Properties predicted by machine learning for possibly hypothetical materials (not calculations):

1. TaTe2 (P63/mmc): ML-r²SCAN+rVV10 (remark: without LO-TO splitting) highest zone-center phonon 217 cm-1
2. NaF<sub>3</sub> (P-3c1), substitutional cerium impurity at the sodium site: ML-r²SCAN with HSE06 band edges (remark: further charges may be stable) transition level above valence band (0/-1) 4.4 eV